# Properties predicted by machine learning (not calculations)

When trigonal GaBe2Ca3LiTe10 (space group P3m1) is calculated with ML-HSE06 with spin-orbit coupling, the estimated energy gap is 0.25 eV.

When fcc Au(110) on an orthorhombic InS(010) substrate is calculated with ML-r²SCAN+rVV10 with HSE06 band edges (remark: this method failed a lab check), the n-type SBH is 1.06 eV.

When the interface of In0.25Al0.75P with Si0.8125Ge0.1875 on GaAs(001) is calculated with ML-HSE06 with spin–orbit coupling (remark: this method failed a lab check), the conduction-band edge of Si0.8125Ge0.1875 above that of In0.25Al0.75P is -0.34 eV.

We ran ML-r²SCAN with HSE06 band edges on AlGaAs2(001) with a Ca3Au overlayer (remark: this method failed a lab check) and found that its n-type SBH is 0.47 eV.

We ran ML-HSE on N on O's site in SiO2 (space group C2221) (remark: further charges may be stable) and found that its transition level ε(+/0) measured from the VBM is 1.17 eV.

When rhombohedral NiCdO3 (space group R-3) is calculated with ML-r²SCAN+U, the E_form is -0.97 eV/atom.

When a-Si0.75B0.14Ta0.11Ox is calculated with ML-r²SCAN with HSE06's shift (remark: a learned potential made the glass; this method failed a lab check), the estimated Tauc bandgap Eg is 5.88 eV.

When a (0001) slab of rhombohedral Al4AuYGe2 (space group R-3m) is calculated with ML-r²SCAN, the E_vac − EF is 3.09 eV.

We ran ML-r²SCAN on the (210) surface of ZrP (space group P213) and found that its E_vac − EF is 3.90 eV.

We ran ML-HSE on C at the O position in orthorhombic zirconium(IV) oxide (space group Pbca) (remark: further charges may be stable) and found that its transition level ε(+/0) measured from the VBM is 3.07 eV.

When triclinic N18H14ClBi (space group P-1) is calculated with ML-r²SCAN+rVV10, the electron effective mass is 4.6 m_e.

We ran ML-r²SCAN+U on monoclinic FeAgSi2O6 (space group C2/c) (at a temperature of 300 K) and found that its lattice thermal conductivity κ_pure of isotopically pure material is 3.6 W/(m K).

When hexagonal BiCsS2 (space group P6_3/mmc) is calculated with ML-r²SCAN and r²SCAN+rVV10, the low-frequency dielectric constant is 39.6.

When Cu at the Zn position in tetragonal Zn2K3Br7 (space group I4/mmm) (under the most favorable growth conditions for the defect) is calculated with ML-r²SCAN with HSE06 band edges (remark: further charges may be stable), the defect formation energy at mid-gap is 0.05 eV.

We ran ML-r²SCAN on monoclinic Ta3Na3Si7O23 (space group C2/m) and found that its electron effective mass is 3.8 m_e.

When Si0.125Ge0.875/Zn0.6875Cd0.3125S on GaAs(001) is calculated with ML-HSE06 with spin–orbit coupling (remark: this method failed a lab check), the conduction-band edge of Zn0.6875Cd0.3125S above that of Si0.125Ge0.875 is -0.17 eV.

When a neutral vacant C site in orthorhombic AuHf3C (space group Amm2) (C-rich regime) is calculated with ML-r²SCAN, the formation energy is 2.99 eV.

We ran ML-DD-RSH-CAM on a Na self-interstitial in rhombohedral ErNaO2 (space group R-3m) (remark: further charges may be stable; 4f levels left out) and found that its transition level ε(+/0) measured from the VBM is 7.35 eV.

When Ta(110) on Al-ended LiAlO2(101) (γ-LiAlO2 structure) is calculated with ML-r²SCAN+rVV10 with HSE06 band edges, the n-type SBH is 2.64 eV.

When trigonal trizinc diphosphide (space group P-3m1) is calculated with ML-r²SCAN, the valence-band hole effective mass is 0.37 m_e.

When bilayer WCl3 is calculated with ML-r²SCAN+rVV10 (remark: this method failed a lab check), the W_sep is 0.224 J m⁻².

We ran ML-r²SCAN+rVV10 on a film of monoclinic NbSe3(001) on tetragonal CaO2(001) (remark: this method failed a lab check) and found that its ideal work of separation is 0.34 J m⁻².

When tetragonal Sn5GaLa (space group P4/mmm) is calculated with ML-r²SCAN, the estimated energy gap is 0.00 eV.

We ran ML-r²SCAN on monoclinic Sn3Pt2Y3 (space group P2/m) and found that its estimated energy gap is 0.00 eV.

We ran ML-r²SCAN+rVV10 on the Zn(0001)–monolayer WSSe (S side down) interface and found that its unrelaxed interfacial cleavage energy is 0.45 J m⁻².

We ran ML-r²SCAN+rVV10 with HSE06 band edges on the KCl(001)/Bi(0001) interface and found that its n-type SBH is 3.27 eV.

When monoclinic YSm2LiTe5 (space group C2/m) is calculated with ML-r²SCAN+rVV10 (remark: 4f levels left out), the estimated energy gap is 0.84 eV.

When monoclinic Rb3PuO4(OH)2·3H2O (space group C2/c) is calculated with ML-r²SCAN and HSE06, the low-frequency dielectric constant is 7.0.

We ran ML-r²SCAN on a-Si0.55Sc0.45Ox (remark: a learned potential made the glass) and found that its ΔEf is -3.23 eV/atom.

We ran ML-r²SCAN on Al and Au on each other's sites in LaAu2Al (space group Pnma) (charge: 0) and found that its formation energy of a close antisite pair is 0.59 eV.

We ran ML-r²SCAN on tetragonal Mg3Y4S9 (space group I4_1/amd) and found that its bulk modulus B0 is 68 GPa.

When monoclinic In3Co3P4 (space group P2_1) is calculated with ML-r²SCAN+rVV10, the estimated energy gap is 0.00 eV.